Estimates, from a fitted model

ML-estimated thermal conductivity [W/(m K)]
ZnGaAsS = 8.9
Si$_{3}$Br$_{0.05}$N$_{3.66}$O$_{0.22}$ = 29.3
CuBiS = 1.13
Cu$_{8}$S$_{6}$Sn = 0.96
Be$_{0.7}$Zn$_{0.3}$O = 18.7
LaInGa$_{2}$ = 25.5
Dy$_{2}$Zr$_{2}$Te$_{7}$ = 0.78
ZnSnP$_{1.35}$As$_{0.65}$ = 3.57
LaAg$_{3}$Se$_{3}$ = 0.451
Au$_{6}$Ce$_{6}$P$_{17}$ = 2.21
CuCo0.28Sn1.72S4 = 1.18
Bi$_{3}$BAs$_{4}$ = 5.9
Ba$_{4}$Ge$_{3}$S$_{10}$ = 1.03
Li$_{3}$Zr$_{2}$Ga$_{3}$Se$_{10}$ = 1.24
Ba$_{7}$Mn$_{6}$Te$_{14}$ = 1.07
Li$_{5}$SnPO$_{7}$ = 2.32
Ti3Zn3InSb7 = 2.01
Ba$_{3}$CdAg$_{6}$O$_{7}$ = 0.94
DyAs$_{5}$O$_{14}$ = 3.11
KMgSb0.04Bi0.96 = 2.70
Cs3Bi2H6Cl3 = 0.82
Cs$_{3}$Sb$_{2}$I$_{6}$F$_{3}$ = 0.293
NbBiF$_{8}$ = 0.85
InCu$_{6}$TeP$_{2}$S$_{8}$ = 1.10